All values below are estimates from a machine-learned model of what the named method would give, not calculations or measurements. Some random noise has been added.

For an interface holding a sheet density of 1.3e15 hydrogen atoms per cm² between Cr(110) and Pd2Si(11-21) (Fe2P structure) (remark: not checked against measurements), the interfacial work of separation at the surrogate r²SCAN level of theory is 1.7 J m⁻².
Modelling the Ag(111)/Nb2O5(111) (B-type pentoxide structure) interface after the addition of phosphorus at 3.0 atoms per nm² (remark: not checked against measurements) with surrogate r²SCAN, one finds that the impurity-modified work of separation is 0.3 J m⁻².
Estimated relaxed interfacial work of separation for a film of Pd(111) on VB(111) (CrB structure) with 1.3e15 fluorine atoms per square centimetre at the interface (remark: not checked against measurements) (surrogate r²SCAN): 0.0 J m⁻².
Our surrogate r²SCAN+rVV10 estimate of the relaxed separation work for Cu(111) deposited over boron at 12.9 atoms per nm² on Si-terminated La2SiO5(010) (X1 oxyorthosilicate structure) (remark: this method failed a lab check: a work of adhesion's change between two substrates) is 0.9 J m⁻².
For VB(101) (CrB structure) coated with Al(111), with 2.2e14 nitrogen atoms per square centimetre at the boundary (remark: this method has passed no lab check, and failed one on pairs that react), the surrogate r²SCAN+rVV10 work of adhesion (energy per area to part the interface into relaxed surfaces, leaving the impurity where the energy is lower) is about 3.2 J m⁻².
Note that the surrogate r²SCAN work of adhesion (energy per area to part the interface into relaxed surfaces, leaving the impurity where the energy is lower) for CuZn(110) in contact with WSi2(001) (molybdenum disilicide structure) across an interface containing an amount of oxygen equivalent to 1/2 ML (remark: not checked against measurements) is 1.0 J m⁻².
Entry for the TiN(001)/TaN-terminated Ta2N(-12-11) (ε-Fe2N structure) interface with 4.9 fluorine atoms per square nanometre (remark: not checked against measurements): surrogate r²SCAN relaxed separation energy per unit area = 0.5 J m⁻².
Entry for an interface holding sulfur at 4.8 atoms per nm² between Co(0001) and LiF(001) (rock salt structure) (remark: this method failed a lab check: a work of adhesion's change between two substrates): surrogate r²SCAN+rVV10 relaxed work of adhesion = about 0.3 J m⁻².
Turning to NiAl(110) bonded to VC(001) (rock salt structure) with 1/4 ML of chlorine in between (remark: not checked against measurements), the surrogate r²SCAN relaxed work of separation amounts to about 0.0 J m⁻².
The entry for the Sc(0001)/VB(111) (CrB structure) junction incorporating boron at a coverage of 0.67 ML (remark: this method has passed no lab check, and failed one on pairs that react) records the surrogate r²SCAN+rVV10 work of separation (relaxed, with the impurity staying on whichever surface gives the lower energy) as about 4.3 J m⁻².
The surrogate r²SCAN+rVV10 work of separation (relaxed separated slabs minus the joined interface, per unit area, with the impurity on its preferred side) for Cu(001) in contact with Ti-terminated TiB2(0001) (aluminium diboride structure) across an interface containing 1.3e15 atoms/cm² of nitrogen (remark: this method has passed no lab check, and failed one on pairs that react) is 2.7 J m⁻².
In surrogate r²SCAN, the separation energy per unit area (after relaxation, impurity kept on the side that minimizes the energy) associated with LiF(001) (rock salt structure) coated with CuAu(101), with 2.5 atoms/nm² of oxygen at the boundary (remark: not checked against measurements) is about 0.2 J m⁻².
If you need the interfacial work of separation for a layer of Pt3Sn(111) on a substrate of O-terminated PdCoO2(0001) (delafossite structure) with an amount of manganese equivalent to 0.42 ML sandwiched between them (remark: not checked against measurements), surrogate r²SCAN gives 1.5 J m⁻².
In surrogate r²SCAN, the work of separation associated with Nb(110) on BaO-terminated BaTiO3(001) (cubic perovskite structure) with boron at 6.3 atoms per nm² trapped beneath the film (remark: not checked against measurements) is 1.3 J m⁻².
Using surrogate r²SCAN, we find that the relaxed separation work for Nb(110) on HfSi(210) (FeB structure) with an amount of carbon equivalent to 1/4 ML trapped beneath the film (remark: not checked against measurements) is 3.6 J m⁻².
